{"compound": "Sc2WO6", "space_group": "Pca21", "system": "Sc on W's site, in the growth that favours it most", "method": "ML-r2SCAN with HSE06 band edges", "remark": "further charges may be stable", "defect formation energy at mid-gap [eV]": 2.58}
{"compound": "MgAs2O4", "space_group": "P21/c", "system": "As on Mg's site, in the growth that favours it most", "method": "ML-r2SCAN+rVV10 with HSE06 band edges", "remark": "further charges may be stable", "defect formation energy at mid-gap [eV]": 1.86}